{"formula": "NaWSbO₆", "sg": "Imma", "case": "(011) facet", "xc": "ML-DFT (r2SCAN)", "VBM depth below vacuum [eV]": 5.86}
{"formula": "BiVO₄", "sg": "P2₁/m", "case": "(010) facet", "xc": "ML-r2SCAN+rVV10", "VBM depth below vacuum [eV]": 7.44}
{"formula": "Tl₂SrSe₂", "sg": "R3̄m", "case": "(0001) facet", "xc": "ML-r2SCAN+rVV10", "VBM depth below vacuum [eV]": 4.13}
{"formula": "CrO₃", "sg": "P3̄m1", "case": "(101̄0) facet", "xc": "ML-DFT (r2SCAN)", "VBM depth below vacuum [eV]": 8.86}